Estimated by a model fitted to DFT

Compound & Space group & System & Theory & Remark & Result \\
\hline
periclase (magnesium monoxide) & - & N–Cr defect pair (N_i–Cr_i) & ML-DFT-HSE06 & - & binding energy Eb for neutral pair from neutral constituents (positive means attraction) 3.2 eV \\
hexagonal lanthanum sesquioxide & #164 & Mg–C defect pair (MgLa–CO) & estimated DFT-HSE06 & - & binding energy Eb for neutral pair from neutral constituents (positive means attraction) 3.2 eV \\
4H-carborundum & - & K–Sc defect pair (K_i–Sc_Si) & ML-estimated DFT-HSE06 & - & binding energy Eb for Sc_Si^{1-} + K_i^{1+} -> (Sc_Si–K_i)^{0} (positive means attraction) 0.81 eV \\
α-tin(II) oxide & #129 & N–N defect pair (NO–NO) & surrogate DFT-HSE06 & shallow levels aren't counted & (0/1-) level relative to the valence band maximum 0.35 eV \\
ferroelectric orthorhombic hafnium(IV) oxide & - & Cu–W defect pair (Cu_i–W_Hf) & surrogate DFT-HSE06 & - & binding energy Eb for W_Hf^{2+} + Cu_i^{1+} -> (W_Hf–Cu_i)^{3+} (positive means attraction) 0.2 eV \\
hexagonal gallium mononitride & - & Y–La defect pair (YGa–LaGa) & ML-DFT-HSE06 & shallow levels aren't counted & (1+/0) level relative to the valence band maximum 0.23 eV \\
β-gallium sesquioxide & - & Cr–C defect pair (Cr_i–C_Ga) & ML-DFT-HSE06 & - & binding energy Eb for neutral pair from neutral constituents (positive means attraction) 1.75 eV \\
anatase titanium(IV) oxide & - & Li–P defect pair (Li_i–P_O) & ML-estimated DFT-HSE06 & shallow levels aren't counted & (6+/0) level relative to the valence band maximum 2.56 eV \\